Rough figures, taken from calculations and perturbed at random

formula & space group & system & method & remark & result \\
\hline
alpha-Al2O3 & R-3c & Hf_Al substitutional defect directly beside the F-on-O substitution & approximate HSE06 & - & transition level above valence band (0/-1) 6.74 eV \\
monoclinic HfO2 & - & Si_Hf-W_Hf complex & approximate HSE06 & - & location of ε(+1/0) above the valence band edge 4.14 eV \\
4H-SiC & - & Ti-on-Si substitution and a single C vacancy on neighbouring sites & approximate HSE06 & - & thermodynamic +1/0 level above the valence band 0.81 eV \\
wurtzite GaN & - & vacancy on the Ga site beside an Al atom occupying a Ga site & approximate HSE06 & - & binding energy for Al_Ga(0) + v_Ga(+1) → Al_Ga–v_Ga(+1) -0.05 eV \\
Hf0.5Zr0.5O2 in hafnia's polar orthorhombic form, with Hf and Zr in alternate (001) planes & - & Mg substituting for Hf next to Sr at a Hf site & approximate HSE06 & the host may rearrange around Mg_Hf–Sr_Hf(+2); the host may rearrange around Mg_Hf(+1); a lower state of Mg_Hf(+1) may be missing; the host may rearrange around Sr_Hf(+1) & binding energy of the complex formed via Mg_Hf(+1) + Sr_Hf(+1) → Mg_Hf–Sr_Hf(+2) 0.65 eV \\
β-Ga2O3 & - & Al on Ga's site next to Ca on Ga's site & approximate HSE06 & - & Fermi-level-dependent binding energy at the conduction band's bottom 0.14 eV \\
monoclinic ZrO2 & P21/c & C_O-Sc_Zr complex & approximate HSE06 & - & binding energy (positive if they attract) (Fermi level at the conduction band's bottom) -0.77 eV \\
InGaZnO4 & P2/m & Si atom occupying a Ga site next to Sn substituting for In, an ordered alloy & approximate HSE06 & - & binding energy with pair and constituents neutral -0.9 eV \\